Estimated by a model fitted to DFT

* BaWO₄(001) [I4₁/a] grown on PrOCl(001) [P4/nmm]: ML-estimated r²SCAN+rVV10 work of separation 0.83 J/m²
* Pm-3m RuAl(111) on P63/mmc Zn(10-10): ML-estimated r²SCAN+rVV10 work of separation 3.86 J/m²
* Cu₂SnTe₃(010) [Imm2] grown on PtGe₂(101) [Pnnm]: ML-estimated r²SCAN+rVV10 work of separation 0.92 J/m²
* Cmcm ScGe(010) on I-42d AgInS2(110): ML-estimated r²SCAN+rVV10 (remark: this method failed a lab check: work of separation) work of separation 1.47 J/m²
* Mo₅Si₃(100) [I4/mcm] grown on PbSe(100) [Fm-3m]: ML-estimated r²SCAN+rVV10 (remark: this method failed a lab check: work of separation) work of separation 1.96 J/m²
* YMg(100) [Pm-3m] grown on Co₂MnSi(110) [Fm-3m]: ML-estimated r²SCAN+rVV10 work of separation 3.08 J/m²
* ZrC(100) [Fm-3m] grown on RuSi(100) [P2₁3]: ML-estimated r²SCAN+rVV10 (remark: this method failed a lab check: work of separation) work of separation 3.39 J/m²
* Tm(10-11) [P6₃/mmc] grown on NbN(100) [Fm-3m]: ML-estimated r²SCAN+rVV10 work of separation 2.93 J/m²